Surrogate-model predictions

With ML-estimated HSE06, we obtain for As in interstitial configuration [+1] in zinc-blende ZnTe a migration energy of 0.52 eV.

Calculations on the +4 state of Se_int in ZrO2 (monoclinic) with estimated r2SCAN yield a diffusion barrier of 2.49 eV.